# Estimates from a network trained on simulations for possibly hypothetical materials (not calculations)

Formula & Symmetry & Theory & Modulus of rigidity (G) [GPa] \\
\hline
Ni$_{4}$Cu$_{3}$BiO$_{12}$ & Im-3 & ML-r2SCAN+U & 95 \\